Estimated by a model fitted to DFT

## SiC (F-43m), Zr migration by the interstitial mechanism, 3C, charge 0
surrogate r2SCAN meta-GGA results
migration barrier: 1.77 eV